Values estimated by a neural network:

ML-r2SCAN with HSE06's shift predicts that a-Hf0.78Al0.22O1.066N0.549 (remark: a learned potential made the glass; this method failed a lab check) has an estimated Eg (Tauc) of 3.69 eV.
ML-r2SCAN with HSE06's shift predicts that amorphous Si61Ti39 oxynitride with 25% N (remark: a learned potential made the glass; this method failed a lab check) has an estimated Eg (Tauc) of 3.67 eV.
ML-r2SCAN with HSE06's shift predicts that a-(HfO2)0.719(TiO2)0.24(Nb2O5)0.042 (remark: a learned potential made the glass; this method failed a lab check) has an estimated Eg (Tauc) of 4.26 eV.
ML-r2SCAN with HSE06's shift gives amorphous Sb28S72 (remark: a learned potential made the glass; this method failed a lab check) an estimated Eg (Tauc) of 1.76 eV.